Surrogate-model predictions

1. α-quartz SiO2, sodium on the silicon site beside substitutional nitrogen on the oxygen sublattice: surrogate HSE06 binding energy of the pair in charge state 0 3.61 eV
2. bixbyite In2O3 (Ia-3), complex of a single Mg atom replacing In and Te occupying one O site at nearest-neighbour separation: ML-estimated HSE06 charge-neutral pair binding energy 1.44 eV
3. β-SiC, S_C-Ni_i complex: ML-HSE06 energy released by the reaction S_C(+2) + Ni_i(0) + e⁻ → S_C–Ni_i(+1) 0.11 eV
4. zinc-blende GaAs, Co_i interstitial paired with a potassium interstitial: ML-predicted HSE06 energy released by the reaction Co_i(+1) + K_i(+1) + 2 e⁻ → Co_i–K_i(0) -0.08 eV